Neural-network predictions for possibly hypothetical materials (not simulated directly)

When Mo on Cu's site in Cu2ZnGeTeS3 (Cm) is calculated with ML-r2SCAN, against HSE06's band edges, the deepest defect energy level (above the VBM or below the CBM, whichever is closer) is 0.443 eV. When a cobalt substitutional on zinc in Ag₂ZnSiTe₂Se₂ (P2₁/c, No. 14) is calculated with ML-r2SCAN, against HSE06's band edges, the deepest defect energy level (above the VBM or below the CBM, whichever is closer) is 0.425 eV. We ran ML-r2SCAN, against HSE06's band edges on phosphorus at an interstitial site in Ca₂Ge₇O₁₆ (P4̄b2, No. 117) and found that its deepest defect energy level (above the VBM or below the CBM, whichever is closer) is 2.19 eV. When N vacancy in In2AlN3 (Cmc21) is calculated with ML-r2SCAN, against HSE06's band edges, the deepest defect energy level (above the VBM or below the CBM, whichever is closer) is 0.354 eV. We ran ML-r2SCAN+rVV10, against HSE06's band edges on a barium substitutional on sulfur in W₇Se₆S₈ (P6̄2c, No. 190) and found that its deepest defect energy level (above the VBM or below the CBM, whichever is closer) is 0.476 eV. When a nickel substitutional on aluminum in CuZnAl₂Si₃BN₈ (P4̄, No. 81) is calculated with ML-r2SCAN, against HSE06's band edges, the deepest defect energy level (above the VBM or below the CBM, whichever is closer) is 1.87 eV. We ran ML-r2SCAN, against HSE06's band edges on a tin substitutional on tellurium in Si₁₉Te₈ (R3c, No. 161) and found that its deepest defect energy level (above the VBM or below the CBM, whichever is closer) is 0.54 eV. We ran ML-r2SCAN, against HSE06's band edges on potassium at an interstitial site in Sr₃Al₂Ge₃O₁₂ (Ia3̄d, No. 230) and found that its deepest defect energy level (above the VBM or below the CBM, whichever is closer) is 1.17 eV. We ran ML-r2SCAN+rVV10, against HSE06's band edges on a lithium substitutional on beryllium in ZnBe₃Se₄ (zinc beryllium selenide) (Pmn2₁, No. 31) and found that its deepest defect energy level (above the VBM or below the CBM, whichever is closer) is 0.389 eV. When an arsenic substitutional on selenium in Zn₈Se₇S (F4̄3m, No. 216) is calculated with ML-r2SCAN, against HSE06's band edges, the deepest defect energy level (above the VBM or below the CBM, whichever is closer) is 0.71 eV. When a chromium substitutional on germanium in MgCdGe₂P₄ (I4̄, No. 82) is calculated with ML-r2SCAN, against HSE06's band edges, the deepest defect energy level (above the VBM or below the CBM, whichever is closer) is 0.77 eV. When a mercury substitutional on antimony in Sb₈Se₉S₃ (P1̄, No. 2) is calculated with ML-r2SCAN+rVV10, against HSE06's band edges, the deepest defect energy level (above the VBM or below the CBM, whichever is closer) is 0.328 eV. We ran ML-r2SCAN, against HSE06's band edges on an arsenic substitutional on selenium in SeO₃ (P2₁/c, No. 14) and found that its deepest defect energy level (above the VBM or below the CBM, whichever is closer) is 1.80 eV. When Al on Ti's site in Ba3SrTi4O12 (I4mm) is calculated with ML-r2SCAN, against HSE06's band edges, the deepest defect energy level (above the VBM or below the CBM, whichever is closer) is 0.414 eV. We ran ML-r2SCAN, against HSE06's band edges on a fluorine substitutional on oxygen in ZnSc₂O₄ spinel and found that its deepest defect energy level (above the VBM or below the CBM, whichever is closer) is 0.60 eV. When V on Y's site in Y3TaO7 (Cmcm) is calculated with ML-r2SCAN, against HSE06's band edges, the deepest defect energy level (above the VBM or below the CBM, whichever is closer) is 2.39 eV.